Machine-learning estimates, not calculations

Formula  Symmetry  Case  Theory  Remark  Result
zinc-blende AlAs  -  V_Al-V_Al pair  ML-estimated HSE06  -  binding energy (positive if they attract) (v_Al(-1) + v_Al(0) → v_Al–v_Al(-1)) 0.96 eV
SiGe, ordered as zinc blende (the real alloy is random)  -  Al on Ge's site next to a vacancy of Ge  estimated HSE06  -  binding energy, neutral complex from neutral partners 0.66 eV
monoclinic ZrO2  -  first-neighbour pair formed by one Cu atom in an interstitial position and one F atom in an interstitial position  ML-estimated HSE06  shallow levels aren't counted  transition level above valence band (+2/+1) 1.03 eV
hexagonal GeO2  -  single W atom replacing Ge paired with Si on the Ge sublattice at nearest-neighbour distance  surrogate HSE06  shallow levels aren't counted  +2/+1 level, VBM-referenced 2.83 eV
cubic diindium trioxide  -  interstitial vanadium atom neighboring an interstitial beryllium atom  surrogate HSE06  -  binding energy (Fermi energy at mid-gap, isolated defects minus complex) -1.56 eV
zinc-blende GaAs  F-43m  nearest-neighbour configuration of a single Cu interstitial and O on the As sublattice  ML-predicted HSE06  shallow levels aren't counted  +2/0 level, VBM-referenced 0.43 eV
β-Si3N4  -  complex of Zn substituting for Si and a Si vacancy  surrogate HSE06  -  binding energy associated with Zn_Si(-1) + v_Si(-1) → Zn_Si–v_Si(-2) 0.55 eV
m-HfO2  -  C replacing a Hf atom paired with S on the O site  surrogate HSE06  -  binding energy (positive if they attract) (C_Hf(0) + S_O(+4) → C_Hf–S_O(+4)) 4.33 eV